# Estimates from a network trained on simulations (not calculations)

We ran ML-r2SCAN+rVV10 on YZnTe4 [P2/m] and found that its single-crystal elastic constant C33 is 45 GPa.

When monoclinic Ni₃SiB [C2/m, No. 12] is calculated with ML-r2SCAN meta-GGA, the single-crystal elastic constant C33 is 332 GPa.

When orthorhombic AlGa₂PtSn₃Ge₂ [Amm2, No. 38] is calculated with ML-r2SCAN meta-GGA, the single-crystal elastic constant C33 is 118 GPa.

We ran ML-r2SCAN meta-GGA on Zr3HfAs2P2 [P3m1] and found that its single-crystal elastic constant C33 is 234 GPa.

When Ru8Rh [I4/mmm] is calculated with ML-r2SCAN meta-GGA, the single-crystal elastic constant C33 is 561 GPa.

We ran ML-r2SCAN meta-GGA on trigonal Ir₂Cu₃CdZnZr₂Ca₂ [P3̄m1, No. 164] and found that its single-crystal elastic constant C33 is 129 GPa.

We ran ML-r2SCAN meta-GGA on orthorhombic Ga₃NiIn₄ [Pmm2, No. 25] and found that its single-crystal elastic constant C33 is 93 GPa.

We ran ML-r2SCAN meta-GGA on monoclinic Ni₂LaSr [P2₁/m, No. 11] and found that its single-crystal elastic constant C33 is 46 GPa.

When orthorhombic In₂Mg [Immm, No. 71] is calculated with ML-r2SCAN meta-GGA, the single-crystal elastic constant C33 is 63 GPa.

We ran ML-r2SCAN meta-GGA on tetragonal TaZnP₂ [I4₁/amd, No. 141] and found that its single-crystal elastic constant C33 is 245 GPa.

When ZnNi2F6 [P42/mnm] is calculated with ML-r2SCAN+U, the single-crystal elastic constant C33 is 240 GPa.

When rhombohedral Al₉Ni₃La [R32, No. 155] is calculated with ML-r2SCAN meta-GGA, the single-crystal elastic constant C33 is 238 GPa.

When monoclinic Y₆C₂O [C2/m, No. 12] is calculated with ML-r2SCAN+rVV10, the single-crystal elastic constant C33 is 128 GPa.

When tetragonal AlCo₄Mn₃ [I4/mmm, No. 139] is calculated with ML-r2SCAN meta-GGA, the single-crystal elastic constant C33 is 319 GPa.

When orthorhombic Ti₃Y₆La₃Se₈O₄ [Cmmm, No. 65] is calculated with ML-r2SCAN+rVV10, the single-crystal elastic constant C33 is 148 GPa.

When orthorhombic Zr₂HfTb₈La₄P₆N₃ [Pmm2, No. 25] is calculated with ML-r2SCAN meta-GGA, the single-crystal elastic constant C33 is 160 GPa.

We ran ML-r2SCAN+rVV10 on hexagonal Yb₉Ca₉Sb₂P₉ [P6₃/mcm, No. 193] and found that its single-crystal elastic constant C33 is 90 GPa.

We ran ML-r2SCAN meta-GGA on hexagonal U₆Si₂S [P6̄2m, No. 189] and found that its single-crystal elastic constant C33 is 164 GPa.

When tetragonal Fe₂Pb₃O₆ [I4/mmm, No. 139] is calculated with ML-r2SCAN+U, the single-crystal elastic constant C33 is 114 GPa.

When monoclinic Pt₂Ru₂TiZr₂As₄ [Pm, No. 6] is calculated with ML-r2SCAN meta-GGA, the single-crystal elastic constant C33 is 263 GPa.

We ran ML-r2SCAN+U on InNdO₃ perovskite and found that its single-crystal elastic constant C33 is 249 GPa.

When trigonal Ni₂ZrCa₉ [P3̄m1, No. 164] is calculated with ML-r2SCAN+rVV10, the single-crystal elastic constant C33 is 39 GPa.

We ran ML-r2SCAN+rVV10 on orthorhombic ScCuSb₂Se₅ [Cmc2₁, No. 36] and found that its single-crystal elastic constant C33 is 45 GPa.

We ran ML-r2SCAN meta-GGA on orthorhombic IrZr₂SrO₈ [Cmmm, No. 65] and found that its single-crystal elastic constant C33 is 343 GPa.